{"compound": "LiBr7", "space_group": "Cmcm", "method": "ML-r2SCAN+rVV10", "electron effective mass m* [m₀]": 0.6}
{"compound": "TiS2–single-layer phosphorene interface", "method": "ML-r2SCAN+rVV10 with HSE06 band edges", "remark": "this method failed a lab check", "Schottky barrier Φn [eV]": 1.3}